Tl$_2$ZrTe$_3$ in C2/m
functional: ML-hybrid DFT (HSE06)
high-frequency dielectric constant: 12.8

LiSiSe$_2$ in P$\bar{1}$
functional: ML-DFT (r2SCAN)
high-frequency dielectric constant: 5.53

CaGeO$_2$(O$_2$) in P2/c
functional: ML-hybrid DFT (HSE06)
high-frequency dielectric constant: 3.25

K$_6$MgO$_4$ in P6$_3$mc
functional: ML-DFT (r2SCAN)
high-frequency dielectric constant: 2.91